Estimates, from a fitted model

For each compound: ML-estimated volume per atom [Å³]; ML-estimated highest optical mode frequency [cm⁻¹]; ML-estimated Debye temperature [kelvins]; ML-estimated formation enthalpy [eV/atom]; ML-estimated bulk modulus K [GPa]
H12PdC3Co2Cl4, 11.50 2900 254 -0.39 16.3
H9IN3O2Se, 11.58 3000 232 -0.34 14.6
Cl2H5O6RbSe6, 17.58 1900 189 -0.76 17.3
CeIn2, 27.6 160 207 -0.57 60
Mo2NdO9, 15.70 970 308 -2.34 55
Br4CrLi2, 24.6 330 189 -1.48 19.2
Pt3S12Sb4Sm2, 22.0 340 229 -0.84 51
Gd6Ge2LiO15Sm, 13.77 760 389 -3.31 135
Ag3CsEr2Se5, 25.9 210 192 -1.24 45.8
AgSe3S, 24.2 390 160 -0.05 23.9
BiCF5N2OSe2, 17.20 1700 165 -1.10 17.4
K7Cu5O2, 29.7 360 188 -0.43 16.9
Al18Fe2Ir4Y, 15.56 430 443 -0.57 132
CsGaS2O6, 16.42 1100 277 -1.77 28.2
ZrSiTe4, 29.7 390 183 -0.63 26.7
Y2CI, 22.6 470 294 -1.06 76